# Machine-learning estimates (not simulated directly)

ML-DFT (r2SCAN) gives Ti$_3$Pt$_2$Zn [P-3m1, trigonal] a permittivity at 633 nm (ε2) of 18.4.

ML-DFT (r2SCAN) predicts that ZrTi$_3$Rh$_2$ [P4mm, tetragonal] has a permittivity at 633 nm (ε2) of 32.7.

ML-DFT (r2SCAN) predicts that Ba$_2$PtAu$_6$Zn [C2/m, monoclinic] has a permittivity at 633 nm (ε2) of 16.2.

ML-r²SCAN+rVV10 gives Ca2AuTe [Cmcm] a permittivity at 633 nm (ε2) of 4.4.